Properties predicted by machine learning (not simulated directly):

With ML-r2SCAN with HSE06 band edges, we obtain for interstitial H in FePS (P21/c) (in the growth that favours it most) (remark: further charges may be stable) a formation energy with Fermi level in mid gap of 1.42 eV.